Properties predicted by machine learning for known or invented materials (not calculations)

## YAlSi (Cmcm), (010) surface
ML-r2SCAN results
work function: 4.10 eV